amorphous La71Si29 oxynitride with 42% N by ML-r²SCAN (remark: a learned potential made the glass) => static dielectric constant 23.8
La-Ga-In-Ge glass (20 at.% Ga, 12 at.% In and 7 at.% Ge, balance La) by ML-r²SCAN (remark: a learned potential made the glass) => static dielectric constant 21.7
amorphous Ge18Sb15Te67 by ML-r²SCAN (remark: a learned potential made the glass) => static dielectric constant 36.0
SiMgON glass (27.8 at.% Si, 17 at.% Mg, 20.4 at.% O and 34.8 at.% N) by ML-r²SCAN (remark: a learned potential made the glass) => static dielectric constant 9.2
silicon aluminum zinc oxide glass (Al/(Si+Al+Zn) = 0.37, Zn/(Si+Al+Zn) = 0.05) by ML-r²SCAN (remark: a learned potential made the glass) => static dielectric constant 5.34
zirconium lanthanum titanium oxide glass (La/(Zr+La+Ti) = 0.28, Ti/(Zr+La+Ti) = 0.24) by ML-r²SCAN (remark: a learned potential made the glass) => static dielectric constant 24.5
Ti/Zr-doped GeO₂ glass (7 cation % Ti and 4 cation % Zr) by ML-r²SCAN (remark: a learned potential made the glass) => static dielectric constant 6.31
AlBON glass (31.5 at.% Al, 12.9 at.% B, 34 at.% O and 21.7 at.% N) by ML-r²SCAN (remark: a learned potential made the glass) => static dielectric constant 8.1
amorphous As21Ge26Se53 by ML-r²SCAN (remark: a learned potential made the glass) => static dielectric constant 11.1
amorphous In70Ga19Sn11 oxide by ML-r²SCAN (remark: a learned potential made the glass) => static dielectric constant 15.3
Te-Zr-O glass (cation ratio Te:Zr = 68:32) by ML-r²SCAN (remark: a learned potential made the glass) => static dielectric constant 18.7
HfAlZrON glass (24.2 at.% Hf, 9.6 at.% Al, 1.8 at.% Zr, 60.6 at.% O and 3.9 at.% N) by ML-r²SCAN (remark: a learned potential made the glass) => static dielectric constant 17.4